amorphous Si26.7Sc12O41.1N20.2
functional: ML-r2SCAN
remark: a learned potential made the glass
estimated band gap including tail states: 3.17 eV

SrMgSiSe4 (Ama2)
functional: ML-HSE06
E_f: -1.31 eV per atom

Ba-Ca-Au compound BaCa2Au (Cmcm)
functional: ML-r2SCAN
estimated band-gap energy: 0.00 eV

Cu2HgIn2S5 (Cm), Cl on S's site
functional: ML-r²SCAN with HSE06 band edges
remark: further charges may be stable
acceptor level (0/-) above Ev: 0.84 eV

amorphous B57Si43 oxynitride with 10% N
functional: ML-r²SCAN+rVV10
remark: a learned potential made the glass
mass density (ρ): 2.05 g cm⁻³

AuSbSe (Pca2_1), temperature: 300
functional: ML-r²SCAN+rVV10
average LTC at 300 K excluding isotope scattering, from r2SCAN Boltzmann transport calculations: 3.8 W/m-K

amorphous Se-W-Te (29 at.% W and 14 at.% Te, balance Se)
functional: ML-r²SCAN+rVV10
remark: a learned potential made the glass
mass density (ρ): 6.79 g cm⁻³

Ti4Si3Ni3 (P2_12_12_1)
functional: ML-r2SCAN
shear modulus: 91 GPa